| Compound | Symmetry | Case | Theory | Remark | Result |
|---|---|---|---|---|---|
| amorphous Al63Fe24Zr13 oxide | - | - | ML-r²SCAN+rVV10 | a learned potential made the glass | energy of formation -3.06 eV atom⁻¹ |
| CsCrAs2O7 | P21/c, No. 14 | pair of As_Cr and Cr_As antisite defects, charge: 0 | ML-r²SCAN+U | - | swap energy ΔE_swap for two nearby atoms 2.44 eV |
| Al6Zn3FeSe12S2 | P21/m, No. 11 | Zn_Al defect | ML-HSE | further charges may be stable | ε(+1/0) − E_v 0.15 eV |
| NdMgTi4 | F-43m, No. 216 | - | ML-r²SCAN | - | bulk modulus B 71 GPa |
| monolayer GaSe on CuZn(110) | - | - | ML-r²SCAN+rVV10 | - | work of adhesion W_adh for rigid separation 0.35 J/m² |
| BaAl4O7 | Pnma | Eu on Ba's site, in the growth that favours it most | ML-r²SCAN with HSE06 band edges | further charges may be stable | formation energy (E_F = E_g/2) 0.57 eV |
| In3Ga11Co9Rh6 | R-3m, No. 166 | - | ML-r²SCAN | - | ΔE_f -0.30 eV atom⁻¹ |
| BeSiAs2 | I-42d, No. 122 | (103) surface, from the bulk band edges | ML-r²SCAN | - | valence band maximum below the vacuum level 5.36 eV |
| Ba4Co3Te9IrS3 | P21/m, No. 11 | - | ML-r²SCAN | - | ΔE_f -0.99 eV atom⁻¹ |
| monoclinic Ga2O3(100)/cubic LaAlO3(110) | - | - | ML-r²SCAN+rVV10 with HSE06 band edges | - | valence band offset ΔE_v (positive if lower in LaAlO3) 0.00 eV |
| a-Ta50Ge39Sb11 | - | - | ML-r²SCAN with HSE06's shift | a learned potential made the glass; this method failed a lab check | estimated Tauc bandgap E_g 2.26 eV |
| a-SiO2 with a LaPt metal gate | - | - | ML-r²SCAN | a learned potential made the glass; this method failed a lab check | effective gate work function φ_m,eff 3.07 eV |
| a-TiO2-TeO2-Nb2O5-Ta2O5 (molar ratio 60.7:27:9.6:2.8) | - | - | ML-r²SCAN+rVV10 | a learned potential made the glass | energy of formation -2.69 eV atom⁻¹ |
| HfZr2Si3O6 | P-6m2, No. 187 | - | ML-r²SCAN | - | ΔE_f -2.55 eV atom⁻¹ |
| Ni3ZnO4 | Cm, No. 8 | Ni_i diffusion, ion charge: 2, path: the easiest | ML-HSE06 on a learned potential's paths | - | E_mig 0.46 eV |
| Na4Ge5O12 | P-1, No. 2 | - | ML-r²SCAN | - | m_h 10.2 m0 |